# Machine-learning estimates for possibly hypothetical materials (not simulated directly)

ML-r2SCAN on a learned potential's paths predicts that migration of the oxygen vacancy in C30H34O2 [P-1] (ion charge: -2, path: the easiest) has a migration barrier of 1.3 eV.